Machine-learning estimates, not calculations

1. Pbcm CaNb2O4(100) on Pm-3m TlBr(110): surrogate r2SCAN+rVV10 work of separation W_sep 0.8 J m⁻²
2. V₃B₂ (201)/LaH₂ (110) stack: surrogate r2SCAN+rVV10 work of separation W_sep 2.3 J m⁻²
3. Cu₃Sn (100)/Mg (101̄0) stack: surrogate r2SCAN+rVV10 work of separation W_sep 1.7 J m⁻²
4. Ti₅Si₄ (101)/Ca₄Sb₂O (001) stack: surrogate r2SCAN+rVV10 (remark: this method failed a lab check: work of separation) work of separation W_sep 1.2 J m⁻²